Task: estimate the ML-r²SCAN on a learned potential's paths result for Co$_\text{i}$ migration in tetragonal SrCo$_2$P$_2$ (I4/mmm) (path: the easiest).
Answer: migration barrier 0.89 eV

Q: What does ML-HSE06 on a learned potential's paths give for Mo$_\text{i}$ migration in orthorhombic BaMoO$_3$ (C222$_1$) (ion charge: 1, path: the easiest)?
A: The migration barrier is 0.85 eV.

Q: What does ML-r²SCAN+U on a learned potential's paths give for Cu$_\text{i}$ migration in orthorhombic Cu$_2$GeO$_4$ (Pnma) (ion charge: 2, path: the easiest)?
A: The migration barrier is 0.60 eV.

Task: estimate the ML-HSE06 on a learned potential's paths result for Cd migration by the interstitial mechanism in CdGeP2 (I-42d) (charge: 2, path: the easiest).
Answer: migration barrier 0.23 eV